Estimates, from a fitted model

For each compound: ML-estimated highest zone-centre phonon frequency [wavenumbers]; ML-estimated point of fusion [K]; ML-estimated Debye temperature [K]
Cr2NaCs3O8: 930, 1105, 234
Fe6LiCs2F21: 670, 995, 330
CaCu2WO6: 880, 1650, 379
ErScSb0.99Bi0.01: 220, 2124, 268
KClF6: 680, 383, 227
GeRh0.0006Ti0.0094Te: 140, 882, 214
CaAs12Ni4: 280, 1142, 342
NdGdSi: 240, 1841, 246